All results below come from a machine-learned surrogate that estimates what the named method would give; none is a calculation or measurement. Some random noise has been added.

Within ML-estimated r2SCAN+rVV10, the relaxed film-substrate work of separation for the CuAu (101)/rock salt-type TaN (110) boundary decorated with 6.1 atoms of H per square nanometre (remark: this method has passed no lab check, and failed one on pairs that react) comes to 1.2 J m-2.
Result for Cr on Ge's site next to P on Ge's site in diamond-cubic Ge (Fd-3m), ML-estimated HSE06 level, Eb (neutral defects, energy released on pairing): 1.3 eV.
When tetragonal zirconia-type HfO<sub>2</sub> (101) coated with Os (0001), with N at an areal density of 13.4 nm^-2 at the boundary (remark: this method failed a lab check: a work of adhesion's change between two substrates) is treated with ML-estimated r2SCAN+rVV10, the relaxed separation work is 0.2 J m-2.
With exchange and correlation described by ML-estimated HSE06, the binding energy (positive if they attract) (between neutral defects) for the Ag(i)-N(i) associate in Ge is 1.2 eV.
The ML-estimated HSE06 value of the association energy for neutral pair from neutral constituents (energy cost of separating the pair) for boron at the germanium position paired with a scandium interstitial in zinc-blende Si₀.₅Ge₀.₅ (atomically ordered alloy) is 1.5 eV.
We report the ML-estimated HSE06 binding energy Eb (neutral defects, > 0 is attractive) for an O vacancy defect neighboring a Nb interstitial defect in IGZO (P2/m, chemically ordered alloy) as 1.3 eV.
At the ML-estimated r2SCAN level, the segregation energy (final minus initial energy as the dopant leaves the semiconductor interior for the best interface site) for the a-Zr<sub>0.9</sub>Y<sub>0.1</sub>O<sub>1.95</sub>/Si (100) heterointerface hosting an extra S atom between lattice sites (remark: an idealized interface; a learned potential made the glass) is about -2.5 eV.
For Se substituting for Si at the ReSi/Si (111) interface (remark: an idealized interface), the interface segregation energy (lowest-energy interface site minus semiconductor bulk site) expected from ML-estimated r2SCAN is -1.23 eV.
ML-estimated HSE06 predicts the binding energy (positive if they attract) (between neutral defects) for interstitial Fe next to interstitial vanadium in zinc-blende GaSb (F-43m) to be about 2.76 eV.
If ML-estimated HSE06 is used for the Nb_i defect attached to a vacancy decorated with two B on adjacent substitutional sites in diamond cubic elemental silicon, the resulting trapping energy (energy released when the neutral cluster binds one more neutral interstitial) is about 4.3 eV.
For MgO (110) covered first with a sheet density of 5.6e14 N atoms per cm² and then with Ru (0001) (remark: this method failed a lab check: a work of adhesion's change between two substrates), the relaxed work of adhesion expected from ML-estimated r2SCAN+rVV10 is 1.9 J m-2.
If ML-estimated r2SCAN is used for Zr at an interstitial site at the buried interface of YRh-covered Si (100) (remark: an idealized interface), the resulting segregation energy (dopant energy at the best interface site minus that inside the semiconductor) is -2.9 eV.
This section concerns the sulfur vacancy adjacent to sodium substituting for molybdenum in 2H-MoS2, whose pair binding energy (neutral defects, > 0 is attractive) in ML-estimated HSE06 is 2.2 eV.
Based on ML-estimated HSE06, the binding energy (positive if they attract) (between neutral defects) for a S–Zr defect pair (S(O)–Zr(i)) in beta-Ga2O3 is estimated at -0.37 eV.
Density functional theory with ML-estimated HSE06 puts the binding energy (positive if they attract) (between neutral defects) for Bi_{O}–Re_{Hf} in monoclinic hafnium oxide (P21/c) at about 2.6 eV.
The ML-estimated HSE06 result for the binding energy (positive if they attract) (between neutral defects) of H at an interstitial site paired with a substitutional Zn dopant in diamond-cubic germanium (Fd-3m) is about 1.7 eV.
